Estimated by a model fitted to DFT

ML-HSE06 run on α-Al2O3, P_O-Ti_Al pair finished: binding energy for all-neutral constituents = 1.96 eV
estimated HSE06 run on 4H-SiC, O_Si-Pd_Si complex finished: complex binding energy, O_Si(+1) + Pd_Si(-1) → O_Si–Pd_Si(0) = 1.31 eV
estimated HSE06 run on zinc-blende ZnTe, one Si atom in place of a host Zn atom with the N_Te substitutional defect as its nearest neighbour finished: Fermi-level-dependent binding energy at the conduction band's bottom = 0.57 eV
estimated HSE06 run on HfZrO4 in Pc, interstitial O as a nearest neighbour of the Lu-on-Hf substitution, an ordered alloy finished: binding energy (positive if they attract) (between neutral defects) = 0.72 eV
ML-HSE06 run on wurtzite AlN, Be on Al's site next to Nb on Al's site finished: fixed-charge binding energy (q = +1) = 1.25 eV
estimated HSE06 run on monoclinic HfO2 in P21/c, 1NN complex of P substituting for Hf with one F atom in place of a host O atom finished: binding energy of the neutral pair = 2.25 eV
ML-predicted HSE06 run on anatase TiO2, S_O substitution next to a potassium interstitial finished: complex binding energy for total charge +3 = -0.15 eV
ML-predicted HSE06 run on beta-Si3N4 in P63/m, complex of a Se atom occupying a N site and an Y atom occupying a Si site finished: energy released by the reaction Se_N(-1) + Y_Si(-1) → Se_N–Y_Si(-2) = -0.21 eV
estimated HSE06 run on zinc-blende GaAs in F-43m, Be_Ga substitution paired with a H interstitial finished: binding energy (positive if they attract) (Be_Ga(-1) + H_i(-1) → Be_Ga–H_i(-2)) = -0.12 eV
estimated HSE06 run on alpha-GaN, complex of tin on the gallium site and yttrium at a gallium site finished: binding energy (attraction positive) for Sn_Ga(+1) + Y_Ga(0) → Sn_Ga–Y_Ga(+1) = -0.03 eV
ML-predicted HSE06 run on diamond cubic Si in Fd-3m, Ni at an interstitial site in the first coordination shell of an extra N atom between lattice sites finished: energy gain upon N_i(0) + Ni_i(0) → N_i–Ni_i(0) = 0.76 eV
surrogate HSE06 run on cubic BN, single B vacancy as a nearest neighbour of the Mg-on-B substitution finished: complex binding energy, Mg_B(-1) + v_B(-1) → Mg_B–v_B(-2) = 0.58 eV